monoclinic L-histidine (C₆H₉N₃O₂) / ML-r²SCAN+rVV10 / electron effective mass 6.2 mₑ
monoclinic LaTaN₃ (space group P2₁/c, monoclinic) / ML-DFT-r2SCAN / electron effective mass 0.67 mₑ
monoclinic K₃SiSe₃ (space group C2/m, monoclinic) / ML-r²SCAN+rVV10 / electron effective mass 0.59 mₑ
C14H12P2O4S (space group P21) / ML-r²SCAN+rVV10 / electron effective mass 7.0 mₑ
rhombohedral KHf₂Tl₃I₄Br₈ (space group R3̄m, rhombohedral) / ML-r²SCAN+rVV10 / electron effective mass 2.43 mₑ
rhombohedral Zn₇Ni₈SnO₁₆ (space group R3̄m, rhombohedral) / ML-DFT-r2SCAN / electron effective mass 0.51 mₑ
Sr8Te8Mo7RuO48 (space group Pm) / ML-r²SCAN+rVV10 / electron effective mass 12.5 mₑ
trigonal ZrPaOs₂F₁₂ (space group P31m, trigonal) / ML-r²SCAN+rVV10 / electron effective mass 20.1 mₑ
monoclinic CrIBr₂ (space group C2/m, monoclinic) / ML-r²SCAN+U+rVV10 / electron effective mass 2.60 mₑ
monoclinic Cs₂AgVTeS₃ (space group Cc, monoclinic) / ML-r²SCAN+rVV10 / electron effective mass 4.2 mₑ
monoclinic K₂MgNiF₆ (space group Pc, monoclinic) / ML-r²SCAN+U / electron effective mass 26.6 mₑ
triclinic C₂₁H₄₄HfN₃Si₂ (space group P1, triclinic) / ML-r²SCAN+rVV10 / electron effective mass 14.3 mₑ
RbCd(PSe3)Cl2 (space group P63/mmc) / ML-r²SCAN+rVV10 / electron effective mass 0.69 mₑ
Ca10TlInSe13 (space group P-4m2) / ML-DFT-r2SCAN / electron effective mass 0.275 mₑ
monoclinic Pd(WO₄)₂ (space group C2/m, monoclinic) / ML-r²SCAN+rVV10 / electron effective mass 1.09 mₑ
triclinic Cs₂Sn₂BiAsCl₁₂ (space group P1̄, triclinic) / ML-r²SCAN+U+rVV10 / electron effective mass 1.72 mₑ